The numbers that follow are not calculations or measurements: all are machine-learned estimates of what the specified method would give. Some random noise has been added.

Estimated relaxed work of separation (cost per unit area of detaching the film, with the impurity on the more favourable face) for the Pt(001)-on-La2SiO5(100) (X1 oxyorthosilicate structure) interface carrying F at a coverage of 0.54 ML (remark: not checked against measurements) (estimated r2SCAN): about 0.98 J/m².
Entry for Li occupying one Ge site with the vanadium-on-Ge substitution as its nearest neighbour in SiGe, ordered as zinc blende (the real alloy is random): estimated HSE06 neutral-pair binding energy (positive when the pair is more stable than its separate neutral parts) = 1.6 eV.
Turning to the 1NN complex of substitutional C on the S site with Ga substituting for Mo in MoS2 (P63/mmc), the estimated HSE06 neutral binding energy (referenced to the two isolated neutral defects, positive if pairing is favoured) amounts to 1.2 eV.
At the estimated r2SCAN level, the relaxed adhesion energy (work per area to split the interface, minimized over which surface keeps the impurity) for the Sb(0001)/AlN(11-20) (wurtzite structure) interface with S at a dose of 4.7e14 cm^-2 (remark: not checked against measurements) is 0.09 J/m².
If estimated r2SCAN+rVV10 is used for a layer of Tl(0001) on a substrate of B-ended CuAl2-type W2B(001) with an amount of O equivalent to 2/3 ML sandwiched between them (remark: this method has passed no lab check, and failed one on pairs that react), the resulting relaxed film-substrate work of separation is 0.9 J/m².
Our estimated r2SCAN estimate of the segregation energy for an interface between LaB6 (relaxed from COD 2104747) and Si(111) containing N on a host lattice site (remark: an idealized interface) is about -2.64 eV.
With exchange and correlation described by estimated r2SCAN+rVV10, the relaxed interfacial work of separation for the Ag(111)/C40-type VSi2(11-21) junction incorporating Cl at 11.4 atoms per nm² (remark: this method has passed no lab check, and failed one on pairs that react) is 1.4 J/m².
Going by estimated r2SCAN, the segregation energy for one Mg atom in place of a host Si atom at the junction of ErSb (rock salt) and Si(110) (remark: an idealized interface) should be about -2.3 eV.
For a film of Ni(001) on YF3(111) (β-YF3 structure) with Ti at an areal density of 13.4 nm^-2 at the interface (remark: this method failed a lab check: a work of adhesion's change between two substrates), the interfacial work of separation (both surfaces relaxed, impurity retained by the one that binds it more strongly) at the estimated r2SCAN+rVV10 level of theory is 1.44 J/m².
The estimated r2SCAN prediction for the best-site segregation energy of the Sb/SiGe(001) interface with a single H interstitial (remark: an idealized interface) is about -0.9 eV.
In the case of Rh(001) in contact with LiNbO3(11-20) (lithium niobate structure) across an interface containing P at a dose of 1.3e15 cm^-2 (remark: not checked against measurements), the relaxed work of separation (cost per unit area of detaching the film, with the impurity on the more favourable face) from estimated r2SCAN is 0.1 J/m2.
Estimated solute segregation energy (energy with the dopant at its preferred interface site less that with it in the semiconductor) for an extra Na atom between lattice sites at the YZn3 (relaxed from COD 2106397)/Si(110) interface (remark: an idealized interface) (estimated r2SCAN): about -0.85 eV.
Note on Cr(110) bonded to Pb-ended tetragonal perovskite-type PbTiO3(100) with 13.3 atoms/nm² of P in between (remark: not checked against measurements): relaxed adhesion energy (work per area to split the interface, minimized over which surface keeps the impurity) with estimated r2SCAN is 0.3 J/m2.
The short answer is that the estimated r2SCAN interfacial dopant segregation energy for an interstitial Cu atom at the plane of contact between TaGe2 (CrSi2 type) and Ge(111) (remark: an idealized interface) is -1.89 eV.
For an added Cl atom on top of the layer and one Sc atom in place of a host Mo atom in adjacent positions in the monolayer MoSe2 lattice (remark: all defects neutral), we find the estimated HSE06 pairwise binding energy to be 1.43 eV.
For the pair dissociation energy (energy needed to split the neutral pair into isolated neutral defects) for SiGe, ordered as zinc blende (the real alloy is random) containing the N_i defect and Pt at a site normally held by Ge as nearest neighbours, the estimated HSE06 value is about 1.1 eV.
The entry for the N_Si substitutional defect sitting between the ScGa3 film and the Si(110) surface (remark: an idealized interface) records the estimated r2SCAN dopant segregation energy as about -3.0 eV.
